{"formula": "tetragonal CdLi4Se3", "sg": "I41/a", "case": "(121) slab", "xc": "ML-r2SCAN meta-GGA", "surface energy γ [J m-2]": 0.4}